Surrogate-model predictions

Crystal & Space group & Case & Functional & Result \\
\hline
4H-SiC & - & nearest-neighbour configuration of one Be atom in place of a host Si atom and Sn substituting for C & ML-estimated HSE06 & binding energy associated with Be_Si(-1) + Sn_C(+1) → Be_Si–Sn_C(0) 3.09 eV \\
monoclinic HfO2 & P21/c & one C atom in an interstitial position next to Ba occupying one Hf site & estimated HSE06 & complex binding energy with E_F at mid-gap 2.82 eV \\
wurtzite AlN & P63mc & 1NN complex of substitutional In on the Al site with substitutional S on the N site & surrogate HSE06 & stabilization energy of the pair in In_Al(0) + S_N(+1) → In_Al–S_N(+1) -0.08 eV \\
hexagonal GaN & - & As on N's site next to Cl on N's site & estimated HSE06 & binding energy for E_F pinned at mid-gap 0.03 eV \\
theta-Al2O3 & C2/m & interstitial Cr atom directly beside one P atom in place of a host O atom & ML-HSE06 & binding energy (positive if they attract) (P_O(-1) + Cr_i(+1) → P_O–Cr_i(0)) 1.33 eV \\
alpha-quartz SiO2 & - & Li interstitial immediately neighbouring C at a site normally held by O & ML-predicted HSE06 & pair binding energy at total charge 0 1.79 eV \\
β-Si3N4 & P63/m & K_Si-O_i pair & estimated HSE06 & binding energy for K_Si(0) + O_i(0) → K_Si–O_i(0) 2.04 eV \\
h-BN & P63/mmc & complex of B on the N site and Ca substituting for B & estimated HSE06 & binding energy of the -2 complex -0.47 eV \\
Hf0.5Zr0.5O2 in hafnia's polar orthorhombic form, with Hf and Zr in alternate (001) planes & - & Al on Hf's site next to Na on Hf's site & ML-predicted HSE06 & complex binding energy, Al_Hf(0) + Na_Hf(0) → Al_Hf–Na_Hf(0) 1.41 eV \\
C & Fd-3m & substitutional Sb on the C site paired with one H atom in an interstitial position at nearest-neighbour distance & surrogate HSE06 & binding energy of the pair in charge state +2 -0.68 eV \\
diamond cubic Si & - & substitutional Pd on the Si site with the Cl interstitial as its nearest neighbour & surrogate HSE06 & binding energy (positive if they attract) (Pd_Si(-1) + Cl_i(+1) → Pd_Si–Cl_i(0)) 1.25 eV \\
beta-Ga2O3 & - & F on the O site paired with a K_i interstitial & ML-HSE06 & binding energy for all-neutral constituents -0.36 eV \\